crystal & symmetry & system & functional & remark & result \\
\hline
AgGaO2 & R-3m & Tm on Ag's site & ML-r2SCAN with HSE06 band edges & further charges may be stable; 4f levels left out & (+/0) defect level above the top of the valence band 1.94 eV \\
film of zircon-type ZrSiO4 (110) on λ-LaBO3 (101) & - & - & ML-r2SCAN+rVV10 with HSE06 band edges & - & valence band discontinuity ΔEv (positive if higher in ZrSiO4) -1.10 eV \\
HfMgPd & Cmcm & - & ML-r2SCAN meta-GGA & - & ΔEf -0.49 eV/atom \\
orthorhombic Y5W2O12 & No. 26 & - & ML-HSE06 hybrid DFT & - & ε_inf 4.49 \\
LaAlSb2 & P6/mmm & neutral Sb vacancy, Sb-rich & ML-r2SCAN+rVV10 & - & formation enthalpy 1.69 eV \\
Mn2VZn & Fm-3m & neutral Zn vacancy, Zn-rich & ML-r2SCAN meta-GGA & - & formation enthalpy 2.05 eV \\
monoclinic Cr4OF11(1 0 0) slab & No. 3 & - & ML-r2SCAN+U & - & surface energy 0.85 J m-2 \\
trigonal Na3Os5Pb2 & No. 147 & interstitial osmium diffusion, path: the easiest & ML-r2SCAN on a learned potential's paths & - & migration barrier 0.99 eV \\
tetragonal LuTaGe & No. 129 & - & ML-r2SCAN meta-GGA & - & electron-phonon resistivity at 300 K 27.4 μΩ cm \\
hexagonal CaP (calcium monophosphide) & No. 187 & (10-10) facet & ML-DFT (PBEsol) & - & surface energy 0.92 J m-2 \\
Ba2ZrBr8 & C2/m & - & ML-HSE06 hybrid DFT & - & ε_inf 3.52 \\
a-SiO2/a-HfO2 heterostructure with a ternary oxide interlayer of 75 cation% Sn and 25 cation% Ca & - & - & ML-r2SCAN meta-GGA & a learned potential made the glass; this method failed a lab check; the HfO2 is largely crystalline & threshold-voltage change (ΔVTH) -0.253 V \\